Surrogate-model predictions

monoclinic ZrO2, Re_i with charge +2 by ML-estimated r2SCAN => migration barrier 3.1 eV
InGaZnO4 (P2/m), Fe on the In sublattice directly beside a single Sc atom replacing In, an ordered alloy by ML-predicted HSE06 => binding energy (Fermi level at the conduction band's bottom) 0.04 eV
zinc-blende SiGe, C atom at an interstitial site beside a C_Si substitution, an ordered alloy by ML-HSE06 (remark: shallow levels aren't counted) => distance of the +1/0 level below the conduction band 1.05 eV
Al2O3 (R-3c), interstitial Zn diffusion, corundum, charge 0 by surrogate r2SCAN => rate-limiting migration barrier 1.47 eV